Formula & Symmetry & Method & Energy of formation [eV per atom] \\
\hline
ZrAlBeN3 & Cc & ML-SCAN & -1.5 \\
PtW4Cu & P2_1/m & ML-r2SCAN & 0.0 \\
CeLaH2S2 & P-6m2 & ML-r2SCAN & -1.8 \\
AgCr3S5 & P1 & ML-r2SCAN & -0.9 \\
AlTi2 & Cmcm & ML-r2SCAN & -0.3 \\
NiPd(BO3)2 & P-1 & ML-r²SCAN+U & -1.7 \\
Ba8Zr7RuSe24 & P-1 & ML-r²SCAN0 & -1.9 \\
Se10H10AuBr2O2Mo8 & P2_1/c & ML-r²SCAN+rVV10 & -0.6 \\
U2CoCsN2O12 & Pc & ML-r2SCAN & -1.9 \\
YCd8Ga4Rh3 & C2 & ML-r2SCAN & -0.3 \\
Cu5ScY4 & P4/mmm & ML-r2SCAN & -0.2 \\
GaCuTeSe & R3m & ML-r²SCAN+rVV10 & -0.4 \\
Sn3AgPt2Fe2Ni & Imm2 & ML-HSEsol & -0.2 \\
ordered W0.5Mo0.5Si & Amm2 & ML-r2SCAN & -0.2 \\
K5Nb2CdF15 & I4/mmm & ML-r2SCAN & -3.2 \\
RuP4 & P2_1/c & ML-r2SCAN & -0.5 \\